These calculated values have been blurred a little, so none is exact

| Compound | Symmetry | System | Functional | Remark | Result |
|---|---|---|---|---|---|
| HfO2 | - | S on the O site paired with a O vacancy in charge state +2, polar orthorhombic | approximate HSE06 | - | kinetic barrier to long-range diffusion (along [0 0 1]) 1.46 eV |
| α-Al2O3 | - | +2 state of interstitially diffusing Hf | approximate HSE06 | - | migration energy (along [0 0 1]) 2.68 eV |
| Cu2O | Pn-3m | Hf migration by the interstitial mechanism, cuprite, charge +2 | approximate r2SCAN | At the lowest form or the saddle a carrier is only weakly bound, and spreads over much of the supercell; The lowest form's or the saddle's largest moves, in the smaller cell and then in HSE06, add up to over 0.8 Å, so HSE06's value is less sure; At the highest saddle the closed shell isn't the lowest electronic state | migration energy (in all three dimensions) 0.87 eV |
| YF3 | - | Hf_int(+2), orthorhombic | approximate r2SCAN | At the highest saddle the closed shell isn't the lowest electronic state | migration enthalpy (along [0 1 0]) 1.6 eV |
| ZrO2 | - | Cu_i carrying total charge +2, tetragonal, unpaired electrons: 1 | approximate r2SCAN | r2SCAN's barrier changed by +0.36 eV from the smaller supercell to the larger, so it may not be converged in the cell's size; With this defect the whole of the smaller supercell can distort from the tetragonal structure, and fall in r2SCAN by 0.7 eV; The lowest form's or the saddle's largest moves, in the smaller cell and then in HSE06, add up to over 0.8 Å, so HSE06's value is less sure | migration barrier (in all three dimensions) 2.25 eV |
| wurtzite AlN | - | B_Al bound to a nearest-neighbour Al vacancy carrying total charge -3 | approximate r2SCAN | - | diffusion barrier (within the (0 0 1) plane) 2.31 eV |
| YOF | - | In_Y + V_Y complex in the -3 charge state, rhombohedral | approximate HSE06 | - | rate-limiting migration barrier (within the (0 0 1) plane) 3.07 eV |
| InGaAs2 | - | diffusing Pt interstitials carrying total charge +1, ordered zinc-blende, unpaired electrons: 1 | approximate r2SCAN | The search reached its limit of time before it had tried every likely hop, so a lower path is likelier than usual | hopping barrier for long-range diffusion (at least along [1 -1 0]) 0.8 eV |
| Al | Fm-3m | gold hopping via vacancies, fcc, on Al's site, paired with a vacancy of Al | approximate r2SCAN | - | activation energy for migration (in all three dimensions) 0.8 eV |
| hafnon, HfSiO4 | - | Pd in interstitial configuration [0] | approximate r2SCAN | - | kinetic barrier to long-range diffusion (along [0 0 1]) 0.01 eV |
| SiGe | F-43m | Au migration by the interstitial mechanism, ordered zinc-blende, charge -1 | approximate r2SCAN | - | diffusion barrier (in all three dimensions) 0.46 eV |
| Co | P63/mmc | vacancy-mediated Pt_Co (V_Co partner), hcp | approximate r2SCAN | - | activation energy for migration (in all three dimensions) 1.17 eV |